Estimates, from a fitted model

# ML-estimated bulk modulus K [GPa]; ML-estimated Debye characteristic temperature [K]; ML-estimated formation enthalpy [eV/atom]; ML-estimated melting temperature [K]
LaYIn: 51, 201, -0.50, 1528
Na0.8016Al1.024Si1.979Ag0.2004O6 [C2/c]: 135, 699, -3.1, 1537
Zn0.89Cd0.11S: 75, 323, -1.0, 1723
Ho2CuNiC4O7: 73, 346, -1.8, 1306
Ca2NiHC3: 70, 432, -0.28, 1343
VSnMo: 160, 378, -0.09, 1689
Sr0.05Eu1.95S3: 77, 261, -2.2, 1812
YNI: 35.7, 208, -1.6, 1425
Na0.96Ba0.032Ga0.968Y0.04Si2O6: 119, 637, -2.9, 1626
Mn9S8: 59, 308, -1.0, 1776
cubic Mg0.997Fe1.998Cr0.002Ba0.003O4 [No. 227]: 168, 608, -2.1, 1868
Dy2H4Cd3O12: 86, 314, -1.5, 985
Al2Si0.935O4.408F1.88H0.12: 163, 842, -3.5, 1631
Co3N: 207, 429, 0.03, 1312
K1.63In0.37: 5.6, 110, -0.04, 454
Gd3LuMn3P6O24: 104, 455, -3.0, 1537
LiNa3(RhO3)2: 89, 427, -1.5, 1183
Fe2.73Ti0.27O4: 181, 533, -1.8, 1673
Eu2CdBAs3: 50, 218, -0.77, 1308
CrZrInC: 139, 403, -0.44, 1848
Hf3Sc: 88, 245, -0.09, 2085
ZrPt2: 199, 248, -1.0, 2203
SmTe2: 62, 207, -1.4, 1664
As2RuO7: 63, 398, -1.3, 1147
BaKF3: 40.1, 281, -3.7, 1324
Ti2MgC: 112, 556, -0.54, 1890
Na3GaAs2: 30.0, 255, -0.54, 999
K0.9Na1.1MgC2O6: 57, 482, -2.1, 1053
Co3Ga: 175, 368, -0.17, 1369
Ti0.88Zr0.12O2: 186, 655, -3.3, 1932
monoclinic CaMg(GeO3)2 [No. 15]: 106, 514, -2.6, 1671
Zr6BN9: 222, 555, -1.7, 2353